Estimates from a network trained on simulations

## La2ScAg [Imm2]
ML-DFT-r2SCAN results
formation energy from the elements: -0.08 eV atom⁻¹

## Ti₃SiC₂ (0001)/ZnTe (111)A, fit 4
ML-r²SCAN+rVV10 with HSE06 band edges results
remark: this method failed a lab check
n-type SBH: 0.76 eV

## BO(OH) [Pmn21]
ML-r²SCAN+rVV10 results
average lattice thermal conductivity κL at room temperature without isotope scattering (Boltzmann transport equation, r2SCAN): 28.7 W/m-K

## NiRh₅Zn₄ [P4/mmm]
ML-DFT-r2SCAN results
compression modulus: 202 GPa

## Co with Be in solid solution (600 K)
ML-DFT-r2SCAN results
segregation free energy at grain boundaries (ΔF_seg): -0.32 eV

## non-crystalline La₂₀P₃₅W₄₅
ML-DFT-r2SCAN results
remark: a learned potential made the glass; the modulus is about 15% above a fully relaxed glass's
tensile modulus: 117 GPa

## KCa₄(BO₃)₃ [Ama2], nitrogen atom occupying an oxygen lattice site (NO)
ML-r²SCAN with HSE06 band edges results
remark: further charges may be stable
(0/+) level relative to the valence band maximum: 0.56 eV

## LaScO₃/Sr₀.₅Ca₀.₅Zr₀.₅Ti₀.₅O₃ heterojunction, (001) orientation, at the in-plane lattice constant of BaSnO₃
an ML model of a dielectric-dependent hybrid + spin-orbit coupling results
remark: this method failed a lab check
VBO (LaScO₃ relative to Sr₀.₅Ca₀.₅Zr₀.₅Ti₀.₅O₃): 0.15 eV

## GaCrSe3 [Pnma], Se and Cr on each other's sites, charge: 0
ML-r²SCAN+rVV10 results
formation energy of a pair of neighbouring anti-site defects: 4.57 eV

## Ga2Te3 [P21/c], (100) surface, from the bulk band edges
ML-DFT-HSE06 results
ionisation energy: 5.35 eV

## LaScC₂ [I4̄], (100)-oriented surface
ML-DFT-r2SCAN results
surface energy γ: 1.10 J/m^2

## 1L PdSe₂ contacted by Cu (110)
ML-r²SCAN+rVV10 with HSE06 band edges results
remark: this method failed a lab check
n-type SBH: 0.87 eV